crystal, symmetry, case, theory, remark, result
CuGaSnSe4, I-4, at T = 300 K, ML-r2SCAN+rVV10, -, κL (isotopically pure) 5.8 W/(m·K)
titanium(IV) oxide, P2_1/c, interstitial Ti, ML-HSE06, further charges may be stable, trap level Et − Ev (1+/0) 3.50 eV
MgZn7O8, Cm, "O vacancy, in the growth that favours it most", ML-r2SCAN with HSE06 band edges, further charges may be stable, formation energy (EF = Eg/2) 0.55 eV
"glassy zirconium yttrium silicon titanium oxide (Y/(Zr+Y+Si+Ti) = 0.2, Si/(Zr+Y+Si+Ti) = 0.2, Ti/(Zr+Y+Si+Ti) = 0.09)", -, -, ML-r2SCAN with HSE06's shift, a learned potential made the glass; this method failed a lab check, estimated optical band gap Eg from the Tauc plot 4.66 eV
HoZr2AlGe2, C2/c, -, ML-HSE06, 4f levels left out, estimated bandgap 0.00 eV
Zn0.3125Mg0.6875S/Al0.25Ga0.75As on GaAs(110), -, -, ML-HSE06+SOC, this method failed a lab check, conduction band offset of the second layer with respect to the first layer -0.07 eV
NaTi2Se3, P6_3/mmc, (10-11) facet, ML-r2SCAN, -, workfunction 3.88 eV
amorphous Si70Zr30 oxynitride with 12% N, -, -, ML-r2SCAN+rVV10, a learned potential made the glass, dens. 3.23 g cm⁻³
Rh3Pd5, Cmmm, -, ML-r2SCAN, without LO-TO splitting, highest Γ-point phonon frequency 223 cm-1
film of Ba2SnO4(001) on La2SiO5(100), -, -, ML-r2SCAN+rVV10 with HSE06 band edges, -, valence band offset of the film with respect to the substrate 0.56 eV
Sr3Mg21Si4O32, P3m1, -, ML-r2SCAN, -, shear elastic modulus 89 GPa
BaLaCuSe2S, Cmcm, -, ML-HSE06, -, optical permittivity ε_opt 6.06